Estimates for ideal, clean interfaces

ML-predicted r2SCAN+rVV10 predicts that LaSe(100) grown on MoB(001) has a work of separation of 2.16 J/m².
ML-predicted r2SCAN+rVV10 predicts that Pd(110) grown on ZrSe3(101) (remark: this method failed a lab check: work of separation) has a work of separation of 2.16 J/m².
ML-predicted r2SCAN+rVV10 predicts that P-6m2 NbN(10-12) on Pbcn Mo2C(101) has a work of separation of 4.78 J/m².
ML-predicted r2SCAN+rVV10 gives Bi(01-12) grown on TiAlN2(001) [rock salt (100)] a work of separation of 1.26 J/m².